Learned estimates of DFT results.

| Compound | Symmetry | Theory | Estimated band gap [eV] |
|---|---|---|---|
| C8H14B2F8N2 | P21/c | ML-HSE06 | 6.09 |
| trigonal Ce₆CoSn₂S₁₄ | P3, #143 | ML-HSE06 | 1.95 |